Estimates from a network trained on simulations (not simulated directly).

Task: estimate the ML-r2SCAN meta-GGA result for RbTi3Al6V3Cu12 [#29].
Answer: maximum Drude plasma frequency 3.12 eV

Q: What does ML-r2SCAN meta-GGA give for Cu5Al intermetallic [#147]?
A: The maximum Drude plasma frequency is 8.36 eV.

Task: estimate the ML-r2SCAN meta-GGA result for MoNiGa intermetallic [#65].
Answer: maximum Drude plasma frequency 5.42 eV

Task: estimate the ML-r2SCAN meta-GGA result for Sr3Au6Ge2Si [#164].
Answer: maximum Drude plasma frequency 3.91 eV

Task: estimate the ML-r2SCAN meta-GGA result for Mn2Pt5Zn intermetallic [#55].
Answer: maximum Drude plasma frequency 4.31 eV

Task: estimate the ML-r2SCAN meta-GGA result for Bi2ZnRhO6 (bismuth zinc rhodium oxide) [#146].
Answer: maximum Drude plasma frequency 1.09 eV

Task: estimate the ML-r2SCAN meta-GGA result for Sc5In7FeIr4 intermetallic [#119].
Answer: maximum Drude plasma frequency 3.12 eV

Task: estimate the ML-r2SCAN meta-GGA result for Pd4PtZn5 intermetallic [#123].
Answer: maximum Drude plasma frequency 7.71 eV

Q: What does ML-r2SCAN meta-GGA give for Ag2Au7In2 intermetallic [#187]?
A: The maximum Drude plasma frequency is 6.94 eV.

Q: What does ML-r2SCAN meta-GGA give for AlZr2Pd9 intermetallic [#123]?
A: The maximum Drude plasma frequency is 3.25 eV.

Q: What does ML-r2SCAN+rVV10 give for ZnPtSb2 (zinc platinum antimonide) [#141]?
A: The maximum Drude plasma frequency is 4.32 eV.

Task: estimate the ML-r2SCAN meta-GGA result for BaZn4Pd8 [I4/mmm].
Answer: maximum Drude plasma frequency 4.36 eV

Task: estimate the ML-r2SCAN meta-GGA result for Ca3LaAu2 intermetallic [#11].
Answer: maximum Drude plasma frequency 2.51 eV

Task: estimate the ML-r2SCAN meta-GGA result for SrAuGa [P-6m2].
Answer: maximum Drude plasma frequency 5.91 eV

Q: What does ML-r2SCAN meta-GGA give for TiPd12Sn3 intermetallic [#123]?
A: The maximum Drude plasma frequency is 2.51 eV.

Task: estimate the ML-r2SCAN meta-GGA result for LaV2CuP4 [Cmcm].
Answer: maximum Drude plasma frequency 2.23 eV